In place of calculations or measurements, all entries below give a machine-learned model's estimate of what the named method would yield. Some random noise has been added.

For the complex formed by an In substitutional and a Cr interstitial defect in diamond cubic silicon (#227), the association energy (neutral pair from neutral constituents, positive = bound) at the ML-predicted HSE06 hybrid DFT level of theory is 1.3 eV.
The ML-predicted HSE06 hybrid DFT value of the binding energy for neutral pair from neutral constituents (positive = bound) for a Mn interstitial defect next to a Ni interstitial defect ($\mathrm{Mn_{i}}$–$\mathrm{Ni_{i}}$) in zinc-blende Si$_{0.5}$Ge$_{0.5}$ (ordered alloy) is about 0.8 eV.
Our ML-predicted HSE06 hybrid DFT estimate of the pair binding energy (> 0 is attractive) for neutral defects for the H_Si–Hf_i center in elemental silicon-I is about 3.2 eV.
The ML-predicted HSE06 hybrid DFT functional places the trapping energy (energy released when the neutral cluster binds one more neutral interstitial) for the Zn interstitial attached to a single S4V defect in α-germanium at about 1.9 eV.
Using ML-predicted HSE06 hybrid DFT, we find that the complex binding energy (neutral defects, positive means attraction) for interstitial hafnium paired with boron on a lattice site in silicon is about 1.86 eV.
With ML-predicted HSE06 hybrid DFT, the binding energy Eb (neutral pair from neutral constituents, positive = bound) for the La_{Ge}–H_{i} complex in germanium is 2.1 eV.
Within the ML-predicted HSE06 hybrid DFT approximation, the trapping energy (energy released when the neutral cluster binds one more neutral interstitial) for a vacancy decorated with two Se on adjacent substitutional sites in Si with interstitial W attached takes the value about 2.2 eV.
At the ML-predicted HSE06 hybrid DFT level, the E$_{bind}$ (> 0 is attractive) for neutral pair from neutral constituents for a complex of O on the Si site and a Zn interstitial (O$_{Si}$–Zn$_{i}$) in zinc-blende Si$_{0.5}$Ge$_{0.5}$ (#216, an ordered alloy) is 3.1 eV.
